Properties predicted by machine learning for known or invented materials.

According to ML-r²SCAN+rVV10, Pb7H11MnN2O4P [P2_1] has an electron effective mass of 0.6 mₑ.
According to ML-r²SCAN+U, the yttrium tungsten oxide YWO4 [P2/c] has an electron effective mass of 2.8 mₑ.
According to ML-r²SCAN+rVV10, the rubidium lanthanum mercury selenide RbLaHgSe3 [Cmcm] has an electron effective mass of 0.3 mₑ.
According to ML-r²SCAN+U, the calcium magnesium tungsten oxide Ca2MgWO6 [P6_3] has an electron effective mass of 3 mₑ.
At the ML-r²SCAN+U+rVV10 level, MnF6H12O4 [C2/m] shows an electron effective mass of 0.6 mₑ.
At the ML-r²SCAN+rVV10 level, InSiTe3 [P-31m] shows an electron effective mass of 0.3 mₑ.
According to ML-HSE06 with spin-orbit coupling where it matters, over all directions, the potassium tin oxide K2Sn2O3 [Pmna] has an electron effective mass of 0.8 mₑ.
At the ML-r²SCAN+rVV10 level, the potassium sodium lead fluoride K2NaPbF5 [Cmc2_1] shows an electron effective mass of 1.2 mₑ.